# Neural-network predictions for possibly hypothetical materials (not first-principles results)

## ScNbO₄ (scandium orthoniobate) [No. 2]
ML-DFT-r2SCAN results
electron effective mass: 2.8 m_e

## Rb2Hg2PdCl8 [C2/m]
ML-r2SCAN+rVV10 results
electron effective mass: 2.8 m_e

## CsKLi2Se2 [P4mm]
ML-r2SCAN+rVV10 results
electron effective mass: 0.31 m_e

## CrSiF₆ [No. 2]
ML-r2SCAN+U results
electron effective mass: 9.8 m_e

## SrHPO₃·6H₂O [No. 146]
ML-r2SCAN+rVV10 results
electron effective mass: 0.55 m_e

## K₄SnGeSe₆ [No. 1]
ML-r2SCAN+rVV10 results
electron effective mass: 1.24 m_e

## Rb₃MgH₅ [No. 127]
ML-DFT-r2SCAN results
electron effective mass: 0.74 m_e

## LaAg₂O₄ [No. 44]
ML-DFT-r2SCAN results
electron effective mass: 2.9 m_e